Machine-learning estimates, not calculations

zinc-blende SiGe, Zn on Ge's site next to interstitial Ni, an ordered alloy; ML-HSE06 (remark: shallow levels aren't counted); transition level for -1/-2 relative to the VBM: 0.81 eV